Machine-learning estimates for possibly hypothetical materials:

1. Zr3AuAl3 (Cmcm): ML-r²SCAN unscreened Drude plasma frequency ħω_p 3.3 eV
2. Sc5Mg4Al (P4/mmm): ML-r²SCAN unscreened Drude plasma frequency ħω_p 3.1 eV